1. ScGa15Te8Se32 (space group I-4), (101) surface: ML-DFT-r2SCAN surface energy 0.29 J/m2
2. monoclinic AuSiNS (space group #4): ML-r²SCAN+rVV10 electron effective mass 0.50 m_e
3. Al3Cu3Sb4 (space group I-43d): ML-evGW0 predicted band gap 0.57 eV
4. cubic MnMo$_{2}$ (space group #227), neutral vacancy on the molybdenum sublattice (VMo), Mo-rich conditions: ML-DFT-r2SCAN formation energy 2.48 eV
5. amorphous Tb$_{0.7}$Ti$_{0.3}$O$_{1.65}$/GaN: ML-r²SCAN with hybrid band edges (remark: a learned potential made the glass; this method failed a lab check; 4f levels left out) electron barrier 1.35 eV
6. amorphous Nb52La32Mo9Si7 oxide: ML-DFT-r2SCAN (remark: a learned potential made the glass) static dielectric constant 20.2
7. Ta2Zn2C (space group P63/mmc), neutral Ta vacancy, Ta-rich: ML-DFT-r2SCAN formation energy 3.84 eV
8. cubic TaMnFeGe (space group #216): ML-DFT-HSE06 predicted band gap 1.24 eV
9. Cd$_{3}$Zr electrode on amorphous SiO$_{2}$: ML-DFT-r2SCAN (remark: a learned potential made the glass; this method failed a lab check) effective work function 3.69 eV
10. LiMg2AgAs2 (space group I-42d), (100) surface, from the bulk band edges: ML-r²SCAN+rVV10 ionization potential 4.42 eV
11. monoclinic TlOH·H$_{2}$O(021) (space group #12): ML-r²SCAN+rVV10 surface energy 0.26 J/m2
12. P$\bar{4}$m2 Ga$_{2}$AsP(100) [zincblende (110)]/R$\bar{3}$c AlF$_{3}$(10$\bar{1}$4) interface: ML-r²SCAN+rVV10 (remark: this method failed a lab check) work of separation 0.64 J/m²
13. Cu(111) on YVO4(110) (zircon structure): ML-r²SCAN+rVV10 with HSE06 band edges electron barrier 0.34 eV
14. P31c Ge$_{3}$N$_{4}$(10$\bar{1}$0)/P4/nmm LaOF(100) interface: ML-r²SCAN+rVV10 (remark: this method failed a lab check) work of separation 1.77 J/m²
15. I$\bar{4}$2d CuAlSe$_{2}$(110) grown on P$\bar{3}$m1 HfSe$_{2}$(0001): ML-r²SCAN+rVV10 with HSE06 band edges valence offset (film less substrate) -0.12 eV
16. orthorhombic chromium sulfur bromide(001) (space group #59): ML-r²SCAN+rVV10 ionization potential 6.43 eV
17. glassy Cs$_{14}$Nb$_{86}$ (ρ = 2.746 g/cm³): ML-r²SCAN+rVV10 (remark: a learned potential made the glass) Young's modulus 82 GPa
18. Si$_{0.39}$Sc$_{0.31}$Mg$_{0.3}$O$_{1.545}$ glass: an ML model of a learned potential density 2.99 g/cm³
19. amorphous HfO₂–Ta₂O₅–SiO₂ (78.3 mol% HfO₂, 8.7 mol% Ta₂O₅, 13 mol% SiO₂): ML-DFT-r2SCAN (remark: a learned potential made the glass) static dielectric constant 16.5
20. triclinic C$_{10}$H$_{24}$Ga$_{2}$I$_{6}$P$_{2}$ (space group #2): ML-DFT-HSE06 predicted band gap 4.30 eV
21. Ga3Ir (space group Pm-3m), Ga and Ir on each other's sites, charge: 0: ML-DFT-r2SCAN energy to exchange two nearby atoms 1.29 eV
22. monolayer antimonene on TaC(100): ML-r²SCAN+rVV10 with HSE06 band edges (remark: this method failed a lab check) electron barrier 0.45 eV
23. tetragonal Ba$_{16}$Zr$_{7}$GeO$_{32}$ (space group #123): ML-DFT-r2SCAN predicted band gap 3.30 eV
24. CsNiScF6 (space group C2): ML-r²SCAN+U shear modulus 13.4 GPa